Surrogate-model predictions

{"compound": "β-Ga2O3", "system": "La_Ga substitution paired with a Si atom occupying an O site", "method": "ML-HSE06", "remark": "shallow levels aren't counted", "-1/-2 level, VBM-referenced [eV]": 3.88}
{"compound": "rock-salt MgO", "system": "extra, interstitial copper atom beside a copper atom occupying a magnesium site", "method": "estimated HSE06", "pair binding energy (Cu_Mg(0) + Cu_i(+1) → Cu_Mg–Cu_i(+1)) [eV]": 0.74}
{"compound": "wurtzite ZnO", "system": "Ge occupying one Zn site immediately neighbouring P substituting for Zn", "method": "ML-HSE06", "remark": "shallow levels aren't counted", "+3/+2 thermodynamic level (from VBM) [eV]": 1.98}
{"compound": "4H-SiC", "system": "nearest-neighbour pair of N occupying one C site and F occupying one Si site", "method": "ML-HSE06", "binding energy with the Fermi level at mid-gap [eV]": 1.27}